Surrogate-model predictions

Q: What does ML-predicted r2SCAN+rVV10 give for a film of WC-type MoP(0001) on cubic YSb(100)?
A: The separation work is 2.7 J/m².

Task: estimate the ML-predicted r2SCAN+rVV10 result for I-42m Cu2ZnGeSe4(001) on I4/mmm BaO2(001).
Answer: separation work 0.6 J/m²

Q: What does ML-predicted r2SCAN+rVV10 give for a film of B2 TiTc(110) on wurtz-stannite Cu2CdSiSe4(010) (remark: this method failed a lab check: work of separation)?
A: The separation work is 2.1 J/m².

Task: estimate the ML-predicted r2SCAN+rVV10 result for Bi(0001) on TiSi-ended Ti5Si3(10−11) (Mn5Si3 structure) (remark: this method has passed no lab check, and failed one on pairs that react).
Answer: ideal work of separation (W_sep) 1.3 J/m²

Task: estimate the ML-predicted r2SCAN+rVV10 result for Fm-3m Co(111) on Im-3m Cs(100).
Answer: separation work 1.1 J/m²

Task: estimate the ML-predicted r2SCAN+rVV10 result for a film of TaN(10-10) (P-6m2) on rhombohedral LaCuO2(11-20) (remark: this method failed a lab check: work of separation).
Answer: separation work 1.1 J/m²

Q: What does ML-predicted r2SCAN+rVV10 give for a film of rhombohedral Ti5Al2C3(0001) on tetragonal CaMoO4(001) (remark: this method failed a lab check: work of separation)?
A: The separation work is 3.1 J/m².

Task: estimate the ML-predicted r2SCAN+rVV10 result for a film of fcc Cu(111) on tetragonal Hf2Ge(211).
Answer: separation work 3.3 J/m²

Q: What does ML-predicted r2SCAN+rVV10 give for a film of cubic BaMoO3(110) on ilmenite-type CaSnO3(10-14) (remark: this method failed a lab check: work of separation)?
A: The separation work is 1.8 J/m².

Task: estimate the ML-predicted r2SCAN+rVV10 result for a film of chalcopyrite MgGeP2(101) on tetragonal AgGaS2(101).
Answer: separation work 1.1 J/m²

Q: What does ML-predicted r2SCAN+rVV10 give for a film of cubic Nb3Ge(110) on columbite CaNb2O6(010) (remark: this method failed a lab check: work of separation)?
A: The separation work is 1.9 J/m².

Task: estimate the ML-predicted r2SCAN+rVV10 result for a film of cubic ZrN(100) on L10 NbIr(100).
Answer: separation work 3.4 J/m²

Q: What does ML-predicted r2SCAN+rVV10 give for a film of rhombohedral CuGaO2(01-12) on rhombohedral Sb2TeSe2(0001)?
A: The separation work is 0.4 J/m².

Task: estimate the ML-predicted r2SCAN+rVV10 result for a film of cubic LuMg(110) on tetragonal Ti3Ge(101).
Answer: separation work 2.6 J/m²

Task: estimate the ML-predicted r2SCAN+rVV10 result for a film of hexagonal PtSb(10-10) on cubic Na2S(110) (remark: this method failed a lab check: work of separation).
Answer: separation work 0.5 J/m²

Q: What does ML-predicted r2SCAN+rVV10 give for a W(110)/ZrN(110) stack (remark: this method has passed no lab check, and failed one on pairs that react)?
A: The ideal work of separation (W_sep) is 4.1 J/m².